Estimated by a model fitted to DFT

When a complex of the Ga monovacancy and the Li_Ga substitutional defect at nearest-neighbour separation in wurtzite GaN is calculated with estimated HSE06, the pair binding energy (Li_Ga(-2) + v_Ga(0) → Li_Ga–v_Ga(-2)) is 0.45 eV.

We ran ML-HSE06 on a complex of one Co atom in an interstitial position and one Sr atom in place of a host Zr atom at nearest-neighbour separation in monoclinic ZrO2 [P21/c] and found that its binding energy (positive if they attract) (Sr_Zr(-2) + Co_i(+3) → Sr_Zr–Co_i(+1)) is 1.72 eV.

When the first-neighbour pair formed by Sb occupying one Ge site and the Cl interstitial in diamond-cubic Ge is calculated with ML-estimated HSE06, the binding energy associated with Sb_Ge(+1) + Cl_i(+1) → Sb_Ge–Cl_i(+2) is -0.3 eV.

When substitutional B on the C site next to Cl substituting for C in 3C-SiC is calculated with ML-HSE06, the binding energy of the pair in charge state +2 is 1.49 eV.

We ran ML-predicted HSE06 on a cadmium atom occupying an indium site paired with gallium substituting for phosphorus in zinc-blende InP and found that its binding energy (positive if they attract) (Cd_In(-1) + Ga_P(+2) → Cd_In–Ga_P(+1)) is 1.16 eV.

We ran ML-predicted HSE06 on the nearest-neighbour pair of the As_O substitutional defect and the Sc_Si substitutional defect in α-quartz SiO2 (remark: shallow levels aren't counted) and found that its transition level above valence band (-1/-2) is 5.49 eV.

We ran surrogate HSE06 on Sn substituting for Ge beside Be in place of one Ge atom in rutile GeO2 (remark: shallow levels aren't counted) and found that its transition level for -1/-2 relative to the VBM is 1.38 eV.

When N on the O site paired with a Mn_i interstitial in sapphire (Al2O3) is calculated with ML-predicted HSE06 (remark: shallow levels aren't counted), the location of ε(+1/0) above the valence band edge is 4.36 eV.